compound & symmetry & theory & remark & result \\
\hline
β-Al1.25In0.5Ga0.25O3/β-Al0.75Ga1.25O3 on β-Al1.5Ga0.5O3(−201) & - & an ML model of a dielectric-dependent hybrid + SOC & this method failed a lab check & valence band offset E_v(β-Al₁.₂₅In₀.₅Ga₀.₂₅O₃) − E_v(β-Al₀.₇₅Ga₁.₂₅O₃) 0.32 eV \\
NpRb₂Te₆Y₂ & C2/m, No. 12 & ML-r2SCAN+rVV10 & - & electron band mass 5.4 m_0 \\
Ge₄HHf₄ & Amm2, No. 38 & ML-r2SCAN meta-GGA & - & estimated band-gap energy 0.00 eV \\
HgMgSe (68.75% Hg)–InAlP (87.5% In) heterointerface, pseudomorphic on CdS₀.₄₃₇₅Se₀.₅₆₂₅(110) & - & ML-HSE06 + SOC & this method failed a lab check & valence band offset E_v(Hg₀.₆₈₇₅Mg₀.₃₁₂₅Se) − E_v(In₀.₈₇₅Al₀.₁₂₅P) -0.10 eV \\